ML-r²SCAN+rVV10 predicts that Ni–N–H glass (53 at.% Ni, 28 at.% N and 19 at.% H, 2.401 g/cm3) (remark: a learned potential made the glass; the potential biases the coordination) has a mean coordination of 5.5. ML-r²SCAN+rVV10 predicts that Ge–As–Sb–Se glass (11 at.% Ge, 27 at.% As, 23 at.% Sb and 39 at.% Se) (remark: a learned potential made the glass) has a mean coordination of 2.8. ML-r²SCAN+rVV10 predicts that Sb–P–Te glass (69 at.% Sb, 8 at.% P and 23 at.% Te) (remark: a learned potential made the glass) has a mean coordination of 2.9. ML-DFT-r2SCAN predicts that non-crystalline Ba–Mo–Zr (71 at.% Ba, 25 at.% Mo and 4 at.% Zr) (remark: a learned potential made the glass) has a mean coordination of 10.5. ML-r²SCAN+rVV10 predicts that amorphous Ge24Se51Te25 (remark: a learned potential made the glass) has a mean coordination of 2.5. ML-r²SCAN+rVV10 predicts that Hf–Te–Se glass (14 at.% Hf, 49 at.% Te and 37 at.% Se) (remark: a learned potential made the glass) has a mean coordination of 3.0. ML-r²SCAN+rVV10 predicts that Ge–Si–Te glass (35 at.% Ge, 33 at.% Si and 32 at.% Te) (remark: a learned potential made the glass) has a mean coordination of 3.4. ML-r²SCAN+rVV10 predicts that Mg–Te–S glass (32 at.% Mg, 18 at.% Te and 50 at.% S) (remark: a learned potential made the glass) has a mean coordination of 4.1. ML-r²SCAN+rVV10 predicts that LuH glass (atomic ratio Lu:H = 60:40, 2.042 g/cm3) (remark: a learned potential made the glass; the potential biases the coordination) has a mean coordination of 7.3. ML-DFT-r2SCAN gives non-crystalline Ba–Cu–Ti–Y (36 at.% Ba, 27 at.% Cu, 19 at.% Ti and 18 at.% Y) (remark: a learned potential made the glass) a mean coordination of 10.9. ML-r²SCAN+rVV10 predicts that As–Sb–Te glass (46 at.% As, 14 at.% Sb and 40 at.% Te) (remark: a learned potential made the glass) has a mean coordination of 2.7. ML-DFT-r2SCAN predicts that non-crystalline Fe–Al–Ta (68 at.% Fe, 18 at.% Al and 14 at.% Ta) (remark: a learned potential made the glass) has a mean coordination of 12.6. ML-r²SCAN+rVV10 gives Si–N–O glass (25 at.% Si, 72 at.% N and 3 at.% O, 2.690 g/cm3) (remark: a learned potential made the glass; the potential biases the coordination) a mean coordination of 3.3. ML-r²SCAN+rVV10 predicts that amorphous Bi57Ga9Te34 (remark: a learned potential made the glass) has a mean coordination of 3.9. ML-r²SCAN+rVV10 predicts that Ge–Sb–Te glass (23 at.% Ge, 20 at.% Sb and 57 at.% Te) (remark: a learned potential made the glass) has a mean coordination of 2.8. ML-r²SCAN+rVV10 gives Ti–Si–Se glass (81 at.% Ti, 7 at.% Si and 12 at.% Se) (remark: a learned potential made the glass) a mean coordination of 11.4. ML-r²SCAN+rVV10 gives As–Te–Se glass (15 at.% As, 77 at.% Te and 8 at.% Se) (remark: a learned potential made the glass) a mean coordination of 2.3. ML-DFT-r2SCAN gives non-crystalline Co–Ge–B (72 at.% Co, 9 at.% Ge and 19 at.% B) (remark: a learned potential made the glass) a mean coordination of 12.0. ML-DFT-r2SCAN predicts that non-crystalline Ni–W (65 at.% Ni and 35 at.% W) (remark: a learned potential made the glass) has a mean coordination of 12.2. ML-r²SCAN+rVV10 gives As–Te–S glass (31 at.% As, 8 at.% Te and 61 at.% S) (remark: a learned potential made the glass) a mean coordination of 2.3. ML-DFT-r2SCAN predicts that non-crystalline Hf–Co–B (52 at.% Hf, 40 at.% Co and 8 at.% B) (remark: a learned potential made the glass) has a mean coordination of 12.0. ML-r²SCAN+rVV10 gives Si–As–Se glass (19 at.% Si, 29 at.% As and 52 at.% Se) (remark: a learned potential made the glass) a mean coordination of 2.7. ML-r²SCAN+rVV10 predicts that As–Sb–Se glass (50 at.% As, 16 at.% Sb and 34 at.% Se) (remark: a learned potential made the glass) has a mean coordination of 2.7. ML-DFT-r2SCAN predicts that amorphous Fe77B16Cr7 (remark: a learned potential made the glass) has a mean coordination of 12.4. ML-r²SCAN+rVV10 predicts that amorphous As28Sn9Ge6Te57 (remark: a learned potential made the glass) has a mean coordination of 2.6. ML-r²SCAN+rVV10 gives Ga–Sb–Te glass (11 at.% Ga, 28 at.% Sb and 61 at.% Te) (remark: a learned potential made the glass) a mean coordination of 2.8. ML-r²SCAN+rVV10 gives amorphous Sb25Te60Se15 (remark: a learned potential made the glass) a mean coordination of 2.5. ML-r²SCAN+rVV10 predicts that Sc–In–Te–Se glass (25 at.% Sc, 11 at.% In, 36 at.% Te and 28 at.% Se) (remark: a learned potential made the glass) has a mean coordination of 4.0. ML-r²SCAN+rVV10 predicts that As–Se glass (27 at.% As and 73 at.% Se) (remark: a learned potential made the glass) has a mean coordination of 2.3. ML-r²SCAN+rVV10 predicts that amorphous Si82H18 at 1.896 g/cm³ (remark: a learned potential made the glass; the potential biases the coordination) has a mean coordination of 4.0. ML-r²SCAN+rVV10 predicts that Sn–Sb–Te glass (35 at.% Sn, 11 at.% Sb and 54 at.% Te) (remark: a learned potential made the glass) has a mean coordination of 3.0. ML-DFT-r2SCAN predicts that non-crystalline Fe–Y–B (73 at.% Fe, 3 at.% Y and 24 at.% B) (remark: a learned potential made the glass) has a mean coordination of 12.0.